A fitted model's guesses (not simulated directly).

ML-DFT-r2SCAN run on orthorhombic LaCo2Sc6 [Immm] finished: average interband ε₂ between 800 and 2500 nm = 37
ML-DFT-r2SCAN run on Y3Ir2Al9 [Immm] finished: average interband ε₂ between 800 and 2500 nm = 31
ML-DFT-r2SCAN run on cubic SnPt5Ni2 [Fd-3m] finished: average interband ε₂ between 800 and 2500 nm = 55
ML-r²SCAN+rVV10 run on LaYGeS [P2/m] finished: average interband ε₂ between 800 and 2500 nm = 15
ML-DFT-r2SCAN run on orthorhombic Zr3P [Pnma] finished: average interband ε₂ between 800 and 2500 nm = 40
ML-DFT-r2SCAN run on tetragonal Co3Ni4Ti [I4/mmm] finished: average interband ε₂ between 800 and 2500 nm = 54
ML-DFT-r2SCAN run on monoclinic TiTeS3 [P21/m] finished: average interband ε₂ between 800 and 2500 nm = 10
ML-DFT-r2SCAN run on trigonal ScRu4Cr3 [P-3] finished: average interband ε₂ between 800 and 2500 nm = 59
ML-DFT-r2SCAN run on monoclinic Mg3Mn2Ge2 [C2/m] finished: average interband ε₂ between 800 and 2500 nm = 28
ML-DFT-r2SCAN run on tetragonal BiInNi5 [P4/mmm] finished: average interband ε₂ between 800 and 2500 nm = 63
ML-DFT-r2SCAN run on monoclinic ReNb4Ta4 [C2/m] finished: average interband ε₂ between 800 and 2500 nm = 32
ML-DFT-r2SCAN run on orthorhombic Ir2BaGe2 [Fddd] finished: average interband ε₂ between 800 and 2500 nm = 23
ML-DFT-r2SCAN run on triclinic SrCuAs2Pd11Pb6 [P1] finished: average interband ε₂ between 800 and 2500 nm = 47
ML-DFT-r2SCAN run on hexagonal Cu3TiB2 [P6/mmm] finished: average interband ε₂ between 800 and 2500 nm = 36
ML-DFT-r2SCAN run on tetragonal Pt8Hf [I4/mmm] finished: average interband ε₂ between 800 and 2500 nm = 47
ML-DFT-r2SCAN run on hexagonal OsRe3Sc2 [P63/mmc] finished: average interband ε₂ between 800 and 2500 nm = 48